Estimated by a model fitted to DFT

{"formula": "P4bm Ba2TiSi2O8(100) on Pmc21 AlInN2(010) [wurtzite (10-10)]", "xc": "ML-estimated r2SCAN+rVV10", "interfacial work of separation [J m⁻²]": 1.13}
{"formula": "Co2MnSi (110) (Fm-3m)/ScPtSb (110) (F-43m) interface", "xc": "ML-estimated r2SCAN+rVV10", "remark": "this method failed a lab check: work of separation", "interfacial work of separation [J m⁻²]": 2.7}